* orthorhombic K2RbAlAs2 (space group Ibam): ML-r2SCAN + SOC Eg (r2SCAN+SOC) 1.1 eV
* monoclinic Ba6ZrW2O24 (space group C2/m): ML-r2SCAN + SOC Eg (r2SCAN+SOC) 2.7 eV
* monoclinic C2H6Cl4SZn (space group P2_1/c): ML-r2SCAN + SOC Eg (r2SCAN+SOC) 4.5 eV
* cubic Cs2HfMoO6 (space group Fm-3m): ML-r2SCAN + SOC Eg (r2SCAN+SOC) 1.7 eV
* monoclinic KBa2AcSe4 (space group P2/m): ML-r2SCAN + SOC Eg (r2SCAN+SOC) 2.1 eV
* tetragonal Rb2Ta2Tl2SeSCl10 (space group I4mm): ML-r2SCAN + SOC Eg (r2SCAN+SOC) 2.1 eV
* Si18F16 (space group P-1): ML-r2SCAN + SOC Eg (r2SCAN+SOC) 1.4 eV
* triclinic C27H27NO4 (space group P1): ML-r2SCAN + SOC Eg (r2SCAN+SOC) 3.3 eV
* monoclinic Li6InN3 (space group C2/m): ML-r2SCAN + SOC Eg (r2SCAN+SOC) 1.9 eV
* monoclinic Cs2SbICl6 (space group Cm): ML-r2SCAN + SOC Eg (r2SCAN+SOC) 0.7 eV
* monoclinic C15H14FNSr2 (space group C2): ML-r2SCAN + SOC Eg (r2SCAN+SOC) 3.0 eV
* BaNb4CdO12 (space group Cc): ML-r2SCAN + SOC Eg (r2SCAN+SOC) 2.8 eV